ML estimates for known or invented materials (not first-principles results)

compound, space group, case, functional, remark, E_CBM - E(0/-) [eV]
BiPdDy, "F-43m, No. 216", silicon replacing bismuth (Si_Bi), ML-r2SCAN with HSE06 band edges, further charges may be stable; 4f levels left out, 0.20